Surrogate-model predictions

We ran ML-estimated HSE06 on substitutional Mg on the Si sublattice paired with substitutional Ti on the C sublattice in 4H-SiC and found that its binding energy for Mg_Si(-1) + Ti_C(0) → Mg_Si–Ti_C(-1) is 1.5 eV.
When a complex of Li substituting for Al and Zr occupying one Al site at nearest-neighbour separation in α-Al2O3 (R-3c) is calculated with surrogate HSE06, the pair binding energy at total charge +1 is 0.61 eV.
We ran ML-predicted HSE06 on the Ga_i-Ga_i pair in hexagonal GaN and found that its binding energy (positive if they attract) (Fermi level at the valence band's top) is -4.11 eV.
We ran ML-estimated HSE06 on the Ti_Si substitutional defect and the Be interstitial on neighbouring sites in c-Si and found that its complex binding energy, Ti_Si(0) + Be_i(+2) → Ti_Si–Be_i(+2) is 0.35 eV.